* V2AgTe4 bilayer: ML-r2SCAN+rVV10 (remark: this method failed a lab check) work of separation 0.425 J/m²
* P2Zr2O9/4H-SiC: ML-r2SCAN with hybrid band edges (remark: a learned potential made the glass; this method failed a lab check) electron barrier 2.02 eV